These calculated values have been blurred a little, so none is exact

approximate HSE06 gives a complex of a Sc atom occupying a Zr site and Si replacing a Zr atom in m-ZrO2 (remark: the host may rearrange around Sc_Zr–Si_Zr(+1); the host may rearrange around Sc_Zr–Si_Zr(+2)) a (+2/+1) level measured from the valence band maximum of 0.69 eV.
approximate HSE06 gives a nearest-neighbor pair of a missing gallium atom and carbon at a gallium site in wurtzite GaN a transition level for -1/-2 relative to the VBM of 1.79 eV.
approximate HSE06 predicts that the 1NN complex of Zn at a site normally held by Al with a vacancy left by a missing Al atom in α-Al2O3 (remark: Zn_Al–v_Al(-4) may not be converged; Zn_Al–v_Al can rearrange into a lower defect) has a ε(-3/-4) above the valence band maximum of 2.7 eV.
approximate HSE06 gives the C_O-H_i complex in beta-Ga2O3 a E(+1/-1) − E_VBM of 2.22 eV.
approximate HSE06 predicts that the N-on-O substitution and a single Sc atom replacing Hf on neighbouring sites in monoclinic HfO2 (remark: N_O–Sc_Hf(+3) has rearranged away from the named sites) has a ε(+3/+2) − E_V of 0.93 eV.
approximate HSE06 predicts that the F_O-V_O pair in alpha-quartz GeO2 has a E(+1/-1) − E_VBM of 3.82 eV.
approximate HSE06 gives the Au_Si-B_Si pair in silicon a transition level above valence band (0/-1) of 0.58 eV.
approximate HSE06 gives a complex of a H_i interstitial and an extra, interstitial O atom in β-Si3N4 (P63/m) (remark: the host may rearrange around H_i–O_i(-1)) a position of the -1/-3 level above the VBM of 4.37 eV.